# Approximate values from a learned model for known or invented materials (not simulated directly)

ML-r2SCAN run on La-Cu-Zn compound La₂CuZn [P4/mmm, #123] finished: daylight transmittance of a 10 nm film = 24.6 %
ML-r2SCAN run on W-Ir-Ga compound W₃Ir₄Ga [Pmmm, #47] finished: stiffness matrix element C13 = 220 GPa
ML-r2SCAN with HSE06 band edges run on CsYSiO₄ [P2₁/m, #11], silicon monovacancy (V_{Si}), under the most favorable growth conditions for the defect (remark: further charges may be stable) finished: ΔE_f(q = +1) with the Fermi energy at the VBM = 2.70 eV
ML-r2SCAN+U run on CoPtSbO₆ [P-31c, #163] finished: transverse elastic wave velocity v_t = 3.11 km/s
ML-r2SCAN+U run on Ca₁₂TcMo₂As₂O₂₃ [R-3m, #166], (10-17) facet finished: predicted surface band gap = 0.73 eV
ML-r2SCAN run on Ta-Pt compound TaPt₅ [Cmmm, #65] finished: vib. free energy (298 K) = -47 meV/atom
ML-r2SCAN run on zirconium phosphide (ZrP₄) [C2/c, #15] finished: mean atomic volume = 19.0 Å³ per atom
ML-r2SCAN shifted to the HSE06 gap run on Cs₆PdGe₂S₈ [P-1, #2] finished: energy at which direct absorption first reaches 1 per micrometre = 3.33 eV